Surrogate-model predictions

alpha-quartz SiO2 in P3221, complex of an Ag_Si substitution and Li substituting for Si; ML-estimated HSE06; binding energy (positive if they attract) (Fermi level at mid-gap): 1 eV
zinc-blende ZnTe, single Si atom replacing Te and one Ag atom in place of a host Zn atom side by side; ML-predicted HSE06 (remark: shallow levels aren't counted); energy of the -1/-2 transition above the valence band top: 1.11 eV